This document contains no calculations or measurements, only machine-learned estimates of what each named method would give. Some random noise has been added.

The value we adopt for the ML-estimated HSE binding energy (positive if they attract) (between neutral defects) of a nearest-neighbor Mo_i–Nb_i pair in fluorite CeO2 is about 0.5 eV.
Going by ML-estimated HSE, the pairing energy (isolated neutral defects minus neutral pair, positive if bound) for one Ag atom in place of a host Mo atom and one O atom in place of a host Se atom in adjacent positions in the monolayer MoSe2 lattice should be 0.6 eV.
For the 1NN complex of the Li adatom with the Cr adatom in monolayer MoSe2 (remark: all defects neutral), the binding energy at the ML-estimated HSE level of theory is about 0.8 eV.
Next is the nearest-neighbour configuration of an adsorbed Cu atom and a single Mo atom replacing W in monolayer WSe2, where ML-estimated HSE puts the binding energy (cost of moving the two defects far apart, all species neutral) at 1.3 eV.
[ML-estimated HSE] The Eb (neutral defects, > 0 is attractive) for substitutional N on the As site paired with substitutional H on the As site in AlAs (aluminum arsenide) is 0.5 eV.
Next is Ag on Zr's site next to interstitial Hf in monoclinic ZrO2 (P21/c), where ML-estimated HSE puts the binding energy (positive if they attract) (between neutral defects) at about 8.01 eV.
The value we adopt for the ML-estimated HSE pair binding energy (isolated defects minus complex) for neutral pair from neutral constituents of a pair made of a N substitutional on F and a P substitutional on F in cubic calcium fluoride is about 5.5 eV.
The binding energy (positive if they attract) (between neutral defects) that ML-estimated HSE assigns to a Ru dopant on a Ce site paired with a Sc dopant on a Ce site in ceria (ceric oxide) is 0.56 eV.
For a complex of calcium replacing germanium and magnesium replacing germanium in α-quartz germanium dioxide (P3$_1$21), we find the ML-estimated HSE E$_{bind}$ (neutral defects, positive = bound) to be 2.60 eV.
The binding energy (positive if they attract) (between neutral defects) that ML-estimated HSE assigns to Sc in an interstitial position neighboring Bi incorporated on the O sublattice (Sc_{i}–Bi_{O}) in cubic In2O3 is 0.9 eV.
Result for Au on Zn's site next to interstitial Al in ZnTe (F-43m), ML-estimated HSE level, binding energy (positive if they attract) (between neutral defects): 2.6 eV.
ML-estimated HSE predicts the pair binding energy for C on the S sublattice in the first coordination shell of a single Ru adatom in monolayer MoS2 (remark: all defects neutral) to be about 2.8 eV.
